LaRh2/3C-SiC(110) was studied in ML-r2SCAN with HSE06 band edges (remark: this method failed a lab check), where its Schottky barrier Φ_n equals 0.72 eV.
MoRh3/diamond(111) was studied in ML-r2SCAN with HSE06 band edges (remark: this method failed a lab check), where its Schottky barrier Φ_n equals 4.28 eV.
TaSi2 on β-Ga2O3(-201) was studied in ML-r2SCAN with HSE06 band edges (remark: this method failed a lab check), where its Schottky barrier Φ_n equals -0.01 eV.
Within ML-r2SCAN with HSE06 band edges, LaH2/ZnO(000-1) (remark: this method failed a lab check) is found to have a Schottky barrier Φ_n of 0.03 eV.
Within ML-r2SCAN with HSE06 band edges, RhO2/ZnSe(001) (remark: this method failed a lab check) is found to have a Schottky barrier Φ_n of 2.11 eV.
RuGa/In2AsP(001) was studied in ML-r2SCAN with HSE06 band edges (remark: this method failed a lab check), where its Schottky barrier Φ_n equals 0.01 eV.
Within ML-r2SCAN with HSE06 band edges, LaTe on AlGaAs2(110) (remark: this method failed a lab check) is found to have a Schottky barrier Φ_n of 0.91 eV.
Within ML-r2SCAN with HSE06 band edges, MoN/AlN(10-10) (remark: this method failed a lab check) is found to have a Schottky barrier Φ_n of 3.09 eV.
Ta2Co/GaN(0001) was studied in ML-r2SCAN with HSE06 band edges (remark: this method failed a lab check), where its Schottky barrier Φ_n equals 0.46 eV.
Within ML-r2SCAN with HSE06 band edges, LaB6/Ga2AsSb(001) (remark: this method failed a lab check) is found to have a Schottky barrier Φ_n of 0.05 eV.
Within ML-r2SCAN with HSE06 band edges, AuZn/ZnTe(001) (remark: this method failed a lab check) is found to have a Schottky barrier Φ_n of 1.19 eV.
Within ML-r2SCAN with HSE06 band edges, Hf2Au/ZnO(10-10) (remark: this method failed a lab check) is found to have a Schottky barrier Φ_n of -0.30 eV.
ScP/SiGe(100) was studied in ML-r2SCAN with HSE06 band edges (remark: this method failed a lab check), where its Schottky barrier Φ_n equals 0.45 eV.
YNi3/AlN(0001) was studied in ML-r2SCAN with HSE06 band edges (remark: this method failed a lab check), where its Schottky barrier Φ_n equals 2.93 eV.
Within ML-r2SCAN with HSE06 band edges, YPd3/BeTe(110) (remark: this method failed a lab check) is found to have a Schottky barrier Φ_n of 1.68 eV.
Within ML-r2SCAN with HSE06 band edges, La5Si3/3C-SiC(110) (remark: this method failed a lab check) is found to have a Schottky barrier Φ_n of 0.56 eV.
Pt2Ga3/InP(100) was studied in ML-r2SCAN with HSE06 band edges (remark: this method failed a lab check), where its Schottky barrier Φ_n equals 0.42 eV.
Within ML-r2SCAN with HSE06 band edges, PtCoO2/Si(111), with Mg segregation (remark: this method failed a lab check) is found to have a Schottky barrier Φ_n of 0.30 eV.
PtIn2 on CdSe(0001) was studied in ML-r2SCAN with HSE06 band edges (remark: this method failed a lab check), where its Schottky barrier Φ_n equals -0.09 eV.
ScCu2Ga/Si(110), with Au segregation was studied in ML-r2SCAN with HSE06 band edges (remark: this method failed a lab check), where its Schottky barrier Φ_n equals 0.39 eV.
Within ML-r2SCAN with HSE06 band edges, ReO3/Si(110), with W segregation (remark: this method failed a lab check) is found to have a Schottky barrier Φ_n of 0.45 eV.
Within ML-r2SCAN with HSE06 band edges, LaPd5/Si(110) (remark: this method failed a lab check) is found to have a Schottky barrier Φ_n of 0.62 eV.
NbNi3/Si(100), with Cl segregation was studied in ML-r2SCAN with HSE06 band edges (remark: this method failed a lab check), where its Schottky barrier Φ_n equals 0.50 eV.
La3In/AlGaSb2(001) was studied in ML-r2SCAN with HSE06 band edges (remark: this method failed a lab check), where its Schottky barrier Φ_n equals 0.05 eV.